Surrogate-model predictions

ML-r2SCAN+rVV10 run on Cu(110) [Fm-3m] on top of Pd3B(010) [Pnma] finished: interfacial work of separation = 3.13 J m⁻²
ML-r2SCAN+rVV10 run on Zr3GeO8(001) [I-42m] on top of TaON(11-1) [P2_1/c] finished: interfacial work of separation = 2.29 J m⁻²
ML-r2SCAN+rVV10 run on Ti2InN(0001) [P6_3/mmc] on top of Rh2P(110) [Fm-3m] finished: interfacial work of separation = 4.74 J m⁻²
ML-r2SCAN+rVV10 run on Pm-3m VIr3(110) on Cmcm CaPtO3(110) (remark: this method failed a lab check: work of separation) finished: interfacial work of separation = 4.55 J m⁻²